Surrogate-model predictions

NbC(100) grown on Sb2Te(0001) / ML-estimated r2SCAN+rVV10 / work of separation 0.68 J/m²